Formula, Symmetry, Case, Functional, Remark, Result
(102)-oriented tetragonal SrRh2SiAs surface, "I4mm, tetragonal", -, ML-r²SCAN, -, surface energy γ 1.06 J m-2
InxAl1−xSb (x = 0.1875)/Al0.125Ga0.875As0.0625Sb0.9375 on AlAs0.25Sb0.75(110), -, -, ML-HSE06 + SOC, this method failed a lab check, hole barrier from In0.1875Al0.8125Sb into Al0.125Ga0.875As0.0625Sb0.9375 -0.15 eV
"non-crystalline Si–Mg–O–N (33.9 at.% Si, 1.4 at.% Mg, 55.6 at.% O and 9.1 at.% N)", -, -, an ML model of a learned potential, -, mass per unit volume 2.37 g/cc
tetragonal Cs2KTiF7, "P4/mbm, tetragonal", -, ML-r2SCAN+rVV10, -, predicted band gap 3.74 eV
Zn2GeS4, I-4, "neutral S vacancy, S-rich", ML-r2SCANh, -, formation energy 2.32 eV
"non-crystalline Ti–La–Ge–O (18.7 at.% Ti, 8 at.% La, 8 at.% Ge and 65.3 at.% O)", -, -, ML-r2SCAN with HSE06's shift, a learned potential made the glass; this method failed a lab check, predicted E_Tauc 4.34 eV
trigonal Sc3Mn3Ni2Pt6Au, "P-31m, trigonal", -, ML-r²SCAN, -, formation enthalpy -0.81 eV per atom
In7BAs8, F-43m, interstitial S, "an ML model of the study of a defect (r2SCAN+rVV10, against HSE06's band edges)", further charges may be stable, ΔHf of the defect at EF = E_VBM + Eg/2 in its most favorable growth limit 1.80 eV
tetragonal SrMg4Ge3, "P4/mmm, tetragonal", -, ML-r²SCAN, -, formation enthalpy -0.47 eV per atom
monoclinic NaPtMoO5, "Cm, monoclinic", -, ML-r2SCAN+U, -, predicted band gap 0.45 eV
bilayer CaBr(OH), -, -, ML-r2SCAN+rVV10, this method failed a lab check, separation energy per unit area 0.322 J m-2
In0.3125Ga0.6875As0.375Sb0.625/In0.5Al0.375Ga0.125As0.875P0.125 on GaAs0.0625Sb0.9375(001), -, -, ML-HSE06 + SOC, this method failed a lab check, electron barrier from In0.3125Ga0.6875As0.375Sb0.625 into In0.5Al0.375Ga0.125As0.875P0.125 0.05 eV
film of tetragonal AlInP2(112) [zincblende (110)] on monoclinic LaTaO4(100), -, -, ML-r2SCAN+rVV10 with HSE06 band edges, -, hole barrier from AlInP2 into LaTaO4 3.25 eV
Cu3Au(111) deposited on CuAlO2(01−12), -, -, ML-r2SCAN+rVV10 with HSE06 band edges, -, n-type SBH 1.75 eV
antifluorite Na2Te(110) on a cubic LaRu2(111) substrate, -, -, ML-r2SCAN+rVV10, this method failed a lab check, work of separation per unit area 1.09 J m-2
"SiO2/HfO2 (amorphous, oxide dipole layer with Al/P = 50/50)", -, -, ML-r²SCAN, a learned potential made the glass; this method failed a lab check; the HfO2 is largely crystalline, ΔVt -0.103 V
amorphous Ge89Ba11 oxide, -, -, ML-r²SCAN, a learned potential made the glass, εs 7.6
LaTa2Ni4Ir7, Pm, -, ML-r²SCAN, -, αV/3 at room temperature 7.9 ppm/°C
(113)-oriented tetragonal Y4Au3Ga16 surface, "P4/mmm, tetragonal", -, ML-r²SCAN, -, work function 4.16 eV
α-Co2Si(001)/tetragonal Zr3GeO8(001) contact, -, -, ML-r2SCAN+rVV10 with HSE06 band edges, this method failed a lab check, n-type SBH 1.53 eV
AgNi2Zn, Pmmn, -, ML-r²SCAN, -, plasma frequency ωp 5.14 eV
"film of rhombohedral BaSiF6(10-10) on cubic GaAs(110), coincidence cell 3", -, -, ML-r2SCAN+rVV10 with HSE06 band edges, -, hole barrier from BaSiF6 into GaAs -5.89 eV
CdPF5, P21/c, (010) surface, ML-r2SCAN+rVV10, -, ionization energy 7.33 eV
amorphous Co42B33Sr19Fe6, -, -, ML-r²SCAN, a learned potential made the glass, density (d) 5.53 g/cc